Sr2Ge (Pnma) was studied in ML-r²SCAN (remark: without LO-TO splitting), where its highest-frequency Γ mode without LO–TO splitting equals 162 cm-1.
LiFeSi7Ag6O19 (Pbcn, orthorhombic) was studied in ML-HSE, where its electronic part of the relative permittivity (εel) equals 3.12.
Sc4Ga2O9 (P2_1/c, monoclinic) was studied in ML-r²SCAN, where its conduction-band effective mass equals 0.68 mₑ.
amorphous 30.7La2O3-39.2HfO2-30.1SiO2 (mol%) was studied in ML-r2SCAN+rVV10 (remark: a learned potential made the glass), where its density (d) equals 6.39 g/cc.
amorphous Si31As27S42 was studied in ML-HSE (remark: a learned potential made the glass), where its estimated band gap (tail states excluded) equals 2.72 eV.
Within ML-r2SCAN with HSE06 band edges, Cu at the Si position in Si3ZrO8 (I-42m, tetragonal) (under the most favorable growth conditions for the defect) (remark: further charges may be stable) is found to have an energy of defect formation with the Fermi level at the gap centre of 1.77 eV.
Within ML-r2SCAN+D3, amorphous Ge7Sb3Se90 (remark: a learned potential made the glass) is found to have an estimated band gap (tail states excluded) of 1.60 eV.
Within ML-r2SCAN+rVV10 with HSE06 band edges, cubic Nb(100) deposited on monoclinic Bi2Ti4O11(100) (remark: this method failed a lab check) is found to have an n-type barrier height of 0.41 eV.
Within ML-LDA, the Ti4GaGe(112) surface (Imm2, orthorhombic) is found to have an E_surf of 2.17 J/m².
Al3PSe3 (Pmm2, orthorhombic) was studied in ML-HSE, where its estimated band-gap energy equals 1.96 eV.
LiHf2S4 (Fd-3m, cubic) was studied in ML-r²SCAN, where its unscreened plasma frequency equals 2.84 eV.
amorphous SiO2/HfO2 with an oxide layer of 50% Li and 50% Zr was studied in ML-r²SCAN (remark: a learned potential made the glass; this method failed a lab check; the HfO2 is largely crystalline), where its Vth shift equals -0.561 V.
the In0.875Al0.0625Ga0.0625As–Zn0.0625Cd0.25Mg0.6875Se heterointerface on a (001) In0.625Al0.375As substrate was studied in ML-HSE06 + spin-orbit coupling (remark: this method failed a lab check), where its VBO (first layer relative to the second layer) equals 1.47 eV.
Within an ML model of a dielectric-dependent hybrid + spin-orbit coupling, the Sr0.5Pb0.5Sn0.75Ti0.25O3–YLuO3 heterointerface on a (001) BaSnO3 substrate (remark: this method failed a lab check) is found to have a CBO (second layer relative to the first layer) of 2.29 eV.
AlAs/Al0.6875Ga0.3125P on GaP(110) was studied in ML-HSE06 + spin-orbit coupling (remark: this method failed a lab check), where its VBO (first layer relative to the second layer) equals 0.59 eV.
Rb3MnAl2Ir3 (P-3m1, trigonal) was studied in ML-r²SCAN, where its enthalpy of formation equals -0.13 eV per atom.
Sr5B4TeO14 (P4/mnc, tetragonal) was studied in ML-r²SCAN, where its electronic part of the relative permittivity (εel) equals 3.08.
Within ML-r²SCAN, O solute in Al at 550 K is found to have an intergranular segregation free energy of -0.33 eV.
Mg2Sc3AlS8 (R-3m, rhombohedral) was studied in ML-r2SCAN and r2SCAN+rVV10, where its static k value equals 12.8.
an amorphous B0.6Nb0.4O1.9/1L MoS2 gate stack was studied in ML-r2SCAN with hybrid band edges (remark: a learned potential made the glass; this method failed a lab check), where its CBO (insulator relative to the semiconductor) equals 0.91 eV.
Within ML-r²SCAN, La6Ge2VS14 (P3, trigonal) is found to have a hole effective mass mh* of 10.1 mₑ.
Within ML-r2SCAN+rVV10 with HSE06 band edges, the Cu(111)/ZrO2(210) (polar orthorhombic hafnia structure) interface is found to have an n-type barrier height of 2.12 eV.
a film of tetragonal W2B(101) on cubic YPt2(110) was studied in ML-r2SCAN+rVV10 (remark: this method failed a lab check), where its W_sep equals 4.29 J/m².
Within ML-r²SCAN, a film of Be on amorphous ZrO2 (remark: a learned potential made the glass) is found to have an unrelaxed interfacial separation energy per unit area of 2.99 J/m².